Machine-learning estimates, not calculations

Cd substituting for Ge complexed with N substituting for Si in zinc-blende Si0.5Ge0.5 (space group No. 216) (alloy in an ordered configuration) was studied in ML-estimated HSE06 hybrid DFT (remark: shallow levels aren't counted), where its E(-/0) - E_VBM equals 0.2 eV.
P substituting for N complexed with P substituting for Si in β-Si3N4 (space group No. 176) was studied in ML-HSE06 hybrid DFT (remark: shallow levels aren't counted), where its E(3-/-) - E_VBM equals 4.96 eV.
Li substituting for Be complexed with Ti substituting for Be in α-BeO was studied in ML-estimated HSE06 hybrid DFT (remark: shallow levels aren't counted), where its E(3-/-) - E_VBM equals 9.28 eV.
Within ML-estimated HSE06 hybrid DFT, C substituting for Ga complexed with Mo substituting for Ga in GaN (remark: shallow levels aren't counted) is found to have an E_CBM - E(2+/3+) of 1.98 eV.
A vacancy of O next to interstitial C in theta-Al2O3 (space group C2/m) was studied in ML-HSE06 hybrid DFT (remark: shallow levels aren't counted), where its E(3+/4+) - E_VBM equals 0.62 eV.
F substituting for O complexed with Li substituting for Hf in baddeleyite-type HfO2 was studied in estimated HSE06 hybrid DFT, where its binding energy (F_O^+ + Li_Hf^- ⇌ (F_O–Li_Hf)^0, energy cost of separating the pair) equals 0.94 eV.
Si substituting for Zn complexed with an interstitial Co atom in ZnO was studied in ML-HSE06 hybrid DFT (remark: shallow levels aren't counted), where its E_CBM - E(3+/4+) equals 1.85 eV.
Within estimated HSE06 hybrid DFT, Cd substituting for Ge complexed with Cd substituting for Ge in hexagonal GeO2 (remark: shallow levels aren't counted) is found to have an E(-/0) - E_VBM of 2.33 eV.